Estimated by a model fitted to DFT

## CuSe2 (101) [Pnnm] with a FeAl3Si2 (100) [Pbcn] overlayer
estimated r2SCAN+rVV10 results
work of separation: 1.55 J/m²

## NdCd (110) [Pm-3m] with a HoMg (110) [Pm-3m] overlayer
estimated r2SCAN+rVV10 results
work of separation: 2.18 J/m²

## Hf (0001) on a TiSi2 (111) (C54 type) substrate
estimated r2SCAN+rVV10 results
remark: this method has passed no lab check, and failed one on pairs that react
work of separation: 3.56 J/m²

## CuAl2 (211) [I4/mcm] with a TiRe (110) [Pm-3m] overlayer
estimated r2SCAN+rVV10 results
work of separation: 4.13 J/m²